* Ga3ScN4 (Cm), hydrogen at an interstitial site: an ML model of the study of a defect (r²SCAN, against HSE06's band edges) (remark: further charges may be stable) defect's formation energy in mid-gap, under the growth that favours it 0.9 eV